PrRhAl (110) (Pm, no. 6) by ML-r²SCAN => work function 3.12 eV
Fm-3m lithium oxide (111)/R-3 zinc metatitanate (0001) stack by ML-r2SCAN+rVV10 (remark: this method failed a lab check) => work of separation per unit area 1.28 J/m2
Ra2MgTeO6 (Fm-3m, no. 225) by ML-r2SCANh => static εr 13.8
ML palladium disulfide supported on zirconium silicon sulfide by ML-r2SCAN+rVV10 with HSE06 band edges (remark: this method failed a lab check) => n-type Schottky barrier height 0.83 eV
amorphous Si0.8Hf0.2O1.22N0.52 on GaN by ML-r2SCAN with hybrid band edges (remark: a learned potential made the glass; this method failed a lab check) => conduction band offset (Si0.8Hf0.2O1.22N0.52 relative to GaN) 2.89 eV
Fm-3m rubidium hexachloroplatinate (100)/P21/m tantalum triselenide (001) stack by ML-r2SCAN+rVV10 (remark: this method failed a lab check) => work of separation per unit area 0.17 J/m2
La5ErMoO8F8 (P-1, no. 2), at 300 K by ML-r²SCAN => monoisotopic lattice thermal conductivity 2.05 W/(m·K)
Ce2Ti9Sb2C8Cl5 (P21/m) by ML-r²SCAN => predicted energy gap 0.00 eV